Rough figures, taken from calculations and perturbed at random.

Applied to the Se–vacancy pair moving on the Si sublattice in silicon (neutral charge state, unpaired electrons: 2) (remark: If the spin changes on the way, to 0 unpaired electrons, the barrier in r2SCAN could be as low as 2.00 eV; If the spin changes on the way, to 0 unpaired electrons, the barrier in HSE06 could be as low as 2.01 eV), approximate r²SCAN gives the highest saddle-point energy for solute jumps as 1.0 eV.
As for the In0.5Ga0.5As/InP(001) heterojunction with an interfacial Cu interstitial (1.43×10¹⁴ per cm²), the partition energy E_part (in In0.5Ga0.5As − in InP) with approximate HSE06 comes out at -0.22 eV.
Approximate r²SCAN puts the partition energy E_part (in In0.25Ga0.75As − in GaAs) for Cu as an interstitial at the interface of In0.25Ga0.75As on GaAs(001) (1.56×10¹⁴ per cm²) at -0.2 eV.
With approximate r²SCAN, the work per unit area to separate the interface without relaxation for Pt3Mn on amorphous Al2O3 (remark: a learned potential made the glass) is about 1.29 J/m².
When substitutional Mg on the Hf site complexed with substitutional Sr on the Hf site in monoclinic HZO (Pc, an ordered alloy) (remark: the host may rearrange around Mg_Hf(0)) is treated with approximate PBE0, the binding energy of the complex for (Mg_Hf–Sr_Hf)⁰ from Mg_Hf⁰ + Sr_Hf⁰ (energy released on pairing) is 1.5 eV.
Approximate r²SCAN | Re migration by the vacancy mechanism in Pt (Fm-3m, fcc, on Pt's site, paired with a vacancy of Pt) | Arrhenius activation energy for diffusion | 3.46 eV
For the Ga0.6875In0.3125N/GaN heterojunction grown on ZnO(0001), the approximate HSE06 with spin–orbit coupling Ec(GaN) - Ec(In0.3125Ga0.6875N) is about 0.5 eV.
As for Ti migration by the vacancy mechanism in Nb (Im-3m, bcc, on Nb's site, paired with a vacancy of Nb), the Arrhenius activation energy for diffusion with approximate r²SCAN comes out at 3.81 eV.
The metastable trap level Et − Ev (0/+1) that approximate HSE06 assigns to substitutional Hf on the In site complexed with an In vacancy in monoclinic IGZO (P2/m, an ordered alloy) (remark: the host may rearrange around Hf_In–v_In(+1); Hf_In–v_In can rearrange into a lower defect) is about 1.49 eV.
The predicted metastable trap depth Ec − Et (−1/0) for substitutional F on the O site complexed with an O vacancy in hafnon (hafnium silicate), using approximate HSE06, is about 1.79 eV.
